Surrogate-model predictions

When P6/mmm YSi2(11-20) on I41/amd CaCrO4(100) is calculated with ML-estimated r2SCAN+rVV10 (remark: this method failed a lab check: work of separation), the work of interfacial separation is 1.1 J/m2.
When platinum manganese (001) (P4/mmm) on Ru2B3(10-12) (P63/mmc) is calculated with ML-estimated r2SCAN+rVV10, the work of interfacial separation is 4.5 J/m2.
When lanthanum(0001) (P63/mmc) on copper germanium telluride (101) (Imm2) is calculated with ML-estimated r2SCAN+rVV10, the work of interfacial separation is 2.1 J/m2.
When La2BiO2(103) (I4/mmm) on MgAg(100) (Pm-3m) is calculated with ML-estimated r2SCAN+rVV10, the work of interfacial separation is 1.3 J/m2.
We ran ML-estimated r2SCAN+rVV10 on Pm-3m Ni3Si(100) on C2/m NbSb2(001) and found that its work of interfacial separation is 4 J/m2.
When silver(110) (Fm-3m) on V3B4(001) (Immm) is calculated with ML-estimated r2SCAN+rVV10, the work of interfacial separation is 3 J/m2.
When carbon(111) (Fd-3m) on magnesium telluride (10-10) (P63mc) is calculated with ML-estimated r2SCAN+rVV10, the work of interfacial separation is 1.7 J/m2.
We ran ML-estimated r2SCAN+rVV10 on neodymium monotelluride (100) (Fm-3m) on ZrMo2(111) (Fd-3m) and found that its work of interfacial separation is 2.5 J/m2.